TbRu2CP (Cmcm), (021) surface by ML-r2SCAN => work function 3.36 eV
Rb4In2Te5 (P-1, triclinic) by ML-r²SCAN+rVV10 => formation energy from the elements -0.98 eV per atom
TlAlTe2 (R-3m) by ML-r²SCAN+rVV10 (remark: without LO-TO splitting) => highest-frequency Γ mode without LO–TO splitting 293 1/cm
MnTeZn4 (P4/mmm) by ML-r2SCAN => formation energy from the elements -0.08 eV per atom
CaO (110)–La (001) interface by ML-r²SCAN+rVV10 with HSE06 band edges => Schottky barrier to the conduction band 1.08 eV
Pm-3m VIr3(100) on F-43m BN(110) by ML-r²SCAN+rVV10 with HSE06 band edges (remark: this method failed a lab check) => Schottky barrier to the conduction band 3.24 eV
BaZrO3 (R-3c, rhombohedral), C-for-O substitution by ML-HSE06 (remark: further charges may be stable) => (0/+) level relative to the valence band maximum 2.78 eV
La2SiO5 (−101)–Sb (0001) interface by ML-r²SCAN+rVV10 with HSE06 band edges => Schottky barrier to the conduction band 3.51 eV
Nb5CuB3(0001) surface (P-6, hexagonal) by ML-r2SCAN => surface energy 2.66 J/m^2
SrCu6Sn3O9 (R-3m, rhombohedral) by ML-r²SCAN+rVV10 => rigidity modulus 29.3 GPa
Mg2C (Fm-3m), interstitial Li by ML-HSE06 (remark: further charges may be stable) => (0/+) level relative to the valence band maximum 1.37 eV
CuPt2S3 (Pnma, orthorhombic) by ML-HSE06 => high-frequency dielectric constant ε∞ 12.8